Estimates for ideal, clean interfaces

## VB2 (10-12)/La2O2S (0001) interface
ML-r2SCAN+rVV10 results
remark: this method failed a lab check: work of separation
work of separation: 1.68 J/m²

## Imm2 Cu2SnTe3(121) on P212121 BaGeO3(001)
ML-r2SCAN+rVV10 results
remark: this method failed a lab check: work of separation
work of separation: 0.59 J/m²

## Ca2PI (0001)/ZnTe (110) interface
ML-r2SCAN+rVV10 results
work of separation: 0.15 J/m²

## P6322 Ni3N(10-11) on P63/mmc Co(10-11)
ML-r2SCAN+rVV10 results
work of separation: 4 J/m²

## I41/amd Mo2N(001) on R-3m CuCrO2(1-102)
ML-r2SCAN+rVV10 results
remark: this method failed a lab check: work of separation
work of separation: 2.43 J/m²

## Rh (111)/Pd5B2 (100) interface
ML-r2SCAN+rVV10 results
work of separation: 3.92 J/m²

## Re (10-10)/cubic BN (110) interface
ML-r2SCAN+rVV10 results
remark: this method failed a lab check: work of separation
work of separation: 2.23 J/m²

## β-Co (100)/BaNb2O6 (010) interface
ML-r2SCAN+rVV10 results
remark: this method failed a lab check: work of separation
work of separation: 0.8 J/m²

## MoN (10-10)/SiSe2 (010) interface
ML-r2SCAN+rVV10 results
remark: this method failed a lab check: work of separation
work of separation: 0.94 J/m²

## CdGeAs2 (110)/K2Te (110) interface
ML-r2SCAN+rVV10 results
work of separation: 0.49 J/m²

## ThO2 (111)/K2S (111) interface
ML-r2SCAN+rVV10 results
work of separation: 0.24 J/m²

## Y3Ge4 (001)/K2HgO2 (110) interface
ML-r2SCAN+rVV10 results
remark: this method failed a lab check: work of separation
work of separation: 1.69 J/m²

## Hf3AlN (021)/Ac (110) interface
ML-r2SCAN+rVV10 results
work of separation: 2.06 J/m²

## CaF2 (111)/InSe (0001) [P-6m2] interface
ML-r2SCAN+rVV10 results
work of separation: 0.31 J/m²

## P-3m1 MgBr2(0001) on Pna21 MgGeN2(100)
ML-r2SCAN+rVV10 results
work of separation: 0.35 J/m²

## HoHg (111)/ZnTiO3 (0001) interface
ML-r2SCAN+rVV10 results
remark: this method failed a lab check: work of separation
work of separation: 2.88 J/m²

## CoAl (110)/ZrMo2 (110) interface
ML-r2SCAN+rVV10 results
work of separation: 4.21 J/m²

## HfH2 (101)/SrNb4O6 (001) interface
ML-r2SCAN+rVV10 results
work of separation: 1.45 J/m²

## TbMg (110)/Ti2AlC (0001) interface
ML-r2SCAN+rVV10 results
work of separation: 2.67 J/m²

## Im-3m Nb(100) on Cmcm V2B3(010)
ML-r2SCAN+rVV10 results
work of separation: 4.91 J/m²

## HfW2 (100)/Ti3O (10-11) interface
ML-r2SCAN+rVV10 results
work of separation: 5.3 J/m²

## Yb (100)/LiF (100) interface
ML-r2SCAN+rVV10 results
remark: this method failed a lab check: work of separation
work of separation: 0.38 J/m²

## GdVO4 (100)/SrNiF6 (10-10) interface
ML-r2SCAN+rVV10 results
work of separation: 1.05 J/m²

## LaMg (111)/CrO2 (110) interface
ML-r2SCAN+rVV10 results
work of separation: 3.45 J/m²